compound & space group & method & Debye temperature [K] \\
\hline
TcIr$_{2}$ & Cmcm, orthorhombic & ML-r²SCAN & 457 \\
Ni$_{4}$Cu$_{4}$Zn & I4/mmm, tetragonal & ML-r²SCAN & 415 \\
BaSrAl & P4/nmm, tetragonal & ML-r2SCAN+rVV10 & 170 \\
Ag$_{14}$O$_{5}$F$_{5}$ & P3m1, trigonal & ML-r²SCAN & 175 \\
Ba$_{6}$Bi$_{2}$CuP & P2$_{1}$/c, monoclinic & ML-r2SCAN+rVV10 & 139 \\
Mg$_{6}$AgGa$_{5}$ & Cmmm, orthorhombic & ML-r²SCAN & 291 \\
BaRa$_{2}$Ge$_{3}$F$_{18}$ & Fm$\bar{3}$m, cubic & ML-r²SCAN & 229 \\
MoNi$_{2}$SbO$_{6}$ & R3, rhombohedral & ML-r2SCAN+U & 536 \\
Ti6InN & Amm2 & ML-r²SCAN & 435 \\
Zr$_{4}$Ni$_{3}$Ag & Pmm2, orthorhombic & ML-r²SCAN & 269 \\
LaMg$_{4}$Cu & P4/mmm, tetragonal & ML-r²SCAN & 288 \\
MgAg$_{5}$Zn$_{6}$ & Immm, orthorhombic & ML-r²SCAN & 233 \\
Ru$_{15}$Zn$_{2}$Al & C2/m, monoclinic & ML-r²SCAN & 494 \\
RaCaAs$_{2}$O$_{7}$ & Pnma, orthorhombic & ML-r²SCAN & 285 \\
Ba$_{2}$InWO$_{6}$ & Fm$\bar{3}$m, cubic & ML-r²SCAN & 424 \\
V$_{3}$NbC & C2/m, monoclinic & ML-r²SCAN & 495 \\
LaTiSn$_{2}$In & I$\bar{4}$m2, tetragonal & ML-r²SCAN & 219 \\
ordered In$_{0.5}$Ga$_{0.5}$O & R$\bar{3}$m, rhombohedral & ML-r2SCAN+rVV10 & 485 \\
CuMn(AsO$_{4}$)$_{2}$ & P2$_{1}$/m, monoclinic & ML-r2SCAN+U & 416 \\
ScMg$_{16}$Ti$_{12}$ & I$\bar{4}$3m, cubic & ML-r²SCAN & 426 \\
Al$_{5}$C$_{3}$As & P6$_{3}$/mmc, hexagonal & ML-r²SCAN & 732 \\
CdMnOS & P4/nmm, tetragonal & ML-r²SCAN & 259 \\
Mg$_{2}$Mn$_{6}$Si$_{19}$Rh$_{2}$W$_{3}$ & C222, orthorhombic & ML-r²SCAN & 637 \\
TaRh$_{3}$ & P6$_{3}$/mmc, hexagonal & ML-r²SCAN & 436 \\